Machine-learning estimates, not calculations

3C-SiC, C vacancy paired with interstitial K by ML-estimated HSE06 → binding energy (positive if they attract) (between neutral defects) 1.47 eV
sapphire (Al2O3), Zn_Al substitutional defect next to a single Sn atom replacing Al by estimated HSE06 → pair binding energy at total charge -2 -0.3 eV
HfO2 (Pca21), N_O-Na_Hf pair by ML-predicted HSE06 → binding energy (positive if they attract) (N_O(+3) + Na_Hf(-3) → N_O–Na_Hf(0)) 2.81 eV